Estimates, from a fitted model

Columns: ML-estimated shear modulus [GPa]; ML-estimated formation enthalpy [eV per atom]; ML-estimated atomic volume Ω [Å³]; ML-estimated heat conductivity [W m⁻¹ K⁻¹]; ML-estimated bulk modulus [GPa]
Mg3Ge3Fe2O12: 77, -2.3, 10.48, 5.9, 158
Zn3Pb (Cmcm): 13.8, 0.04, 19.18, 33.6, 52
La7Ti2Sn (P4/mbm): 20.3, -0.27, 32.1, 1.21, 37.7
SrSm2Au2O7 (I4/mmm): 53, -2.3, 14.25, 1.95, 125
CuH$_{4}$SO$_{6}$: 19.7, -1.2, 9.31, 2.38, 37.2
Ca3Bi2: 20.0, -1.0, 32.7, 1.27, 38.3
Er-Sm compound Er$_{0.05}$Sm$_{0.95}$: 19.9, -0.04, 33.1, 7.1, 37.7
Co-La-Pb compound CoLa$_{3}$Pb$_{8}$: 22.3, -0.49, 28.5, 9.3, 53
La$_{2}$Se$_{2}$O$_{7}$: 36.6, -2.5, 14.77, 2.28, 84
BiMg2: 18.3, -0.27, 26.7, 3.10, 39.8
CsB6: 111, -0.13, 11.55, 31.0, 126
Se0.2Tl0.8: 9.8, -0.18, 29.8, 7.0, 27.1
MnCl$_{4}$ (manganese chloride): 7.7, -1.0, 24.6, 1.53, 12.5
Zr$_{2}$AlO (zirconium aluminum oxide): 79, -1.7, 15.92, 21.8, 148
MgSb$_{2}$ (magnesium antimonide): 15.3, -0.27, 30.4, 3.30, 34.5
Ta$_{2}$FeSi (tantalum iron silicide): 119, -0.45, 14.60, 11.9, 241
Ag$_{2}$Cr$_{2}$SbHO$_{10}$: 17.1, -1.3, 13.28, 1.08, 49.8
Co$_{5}$Si$_{2}$ (cobalt silicide): 83, -0.36, 10.88, 14.7, 220
SrGd$_{2}$Al$_{2}$S$_{7}$ (strontium gadolinium aluminum sulfide): 30.0, -2.0, 22.2, 0.87, 61
HfO (hafnium oxide): 132, -2.8, 12.10, 12.6, 226
Ni$_{0.1}$Cu$_{0.9}$Se (nickel copper selenide): 21.8, -0.21, 19.11, 4.53, 71
V-Co compound VCo: 71, -0.18, 12.21, 37.2, 199
Al$_{2}$O$_{2.4}$Se$_{0.6}$ (R-3c): 89, -3.0, 11.74, 8.1, 159
Sr$_{2}$InCl$_{7}$ (strontium indium chloride) (P2$_{1}$/c): 11.7, -2.3, 26.8, 0.75, 26.8